Surrogate-model predictions

1. L12 ScRh3(100)/cubic BaO(100) interface: estimated r²SCAN+rVV10 (remark: this method failed a lab check: work of separation) work of separation 1.88 J/m²